According to ML-DFT (r2SCAN), monoclinic Ca₂TiF₈ (space group C2/m) (remark: without LO-TO splitting) has a highest phonon wavenumber at q = 0 (without LO–TO splitting) of 635 1/cm. At the ML-r2SCAN+U level, tetragonal Mg₁₄NiMnO₁₆ (space group P4/mmm) (remark: without LO-TO splitting) shows a highest phonon wavenumber at q = 0 (without LO–TO splitting) of 625 1/cm. According to ML-r2SCANh, triclinic LiGe₂P₃N₈ (space group P-1) (remark: without LO-TO splitting) has a highest phonon wavenumber at q = 0 (without LO–TO splitting) of 1243 1/cm. At the ML-DFT (r2SCAN) level, cubic YTi₈Cr₃Fe (space group Fm-3m) (remark: without LO-TO splitting) shows a highest phonon wavenumber at q = 0 (without LO–TO splitting) of 305 1/cm.